Provenance: each value below was estimated by a machine-learned model emulating the named method, and none was calculated or measured. Some random noise has been added.

Here the best-site segregation energy (interface minus semiconductor interior) for a single Zn atom replacing Si at an interface site in the ScGa2 (relaxed from COD 1523235)/Si(001) stack (remark: an idealized interface) is given by ML-estimated r2SCAN as -2.7 eV.
Estimated segregation energy (negative when the best interface site is more stable than a site inside the semiconductor) for an interstitial Ag atom at the Ge(110) face beneath a layer of Sc (hcp) (remark: an idealized interface) (ML-estimated r2SCAN): -2.2 eV.
Within ML-estimated r2SCAN, the segregation energy (negative when the best interface site is more stable than a site inside the semiconductor) for one Sb atom in place of a host Si atom where PtIn2 (relaxed from COD 9009697) meets Si(001) (remark: an idealized interface) comes to -1.0 eV.
Note that the ML-estimated r2SCAN solute segregation energy (energy with the dopant at its preferred interface site less that with it in the semiconductor) for a single B atom replacing Si in the interfacial region of ScGe/Si(001) (remark: an idealized interface) is -1.4 eV.
The interface segregation energy (referenced to the dopant inside the semiconductor, negative if the best interface site attracts it) that ML-estimated r2SCAN assigns to the Ti/SiGe(110) heterointerface hosting an interstitial Ag atom (remark: an idealized interface) is -2.4 eV.
Checked the ML-estimated r2SCAN best-site segregation energy for interstitial W at the plane of contact between amorphous Sc2O3 and Si3Ge(001) (remark: an idealized interface; a learned potential made the glass) and got -0.9 eV.
ML-estimated r2SCAN | Cl at an interstitial site in the interfacial region of Na (bcc)/Si(001) (remark: an idealized interface) | bulk-to-interface segregation energy | -6.50 eV
Next is the N_Si substitutional defect located at the Si(001)/Hf4CuSi4 boundary (remark: an idealized interface), where ML-estimated r2SCAN puts the interface segregation energy at -3.1 eV.
With ML-estimated r2SCAN, the bulk-to-interface segregation energy for an interface between La4Rh3 and Si(111) containing the As-on-Si substitution (remark: an idealized interface) is about -1.4 eV.
The segregation energy (energy change on moving the dopant from inside the semiconductor to its most stable interface site) that ML-estimated r2SCAN assigns to an extra S atom between lattice sites at the plane of contact between Ni2Si and Ge(111) (remark: an idealized interface) is about -2.2 eV.
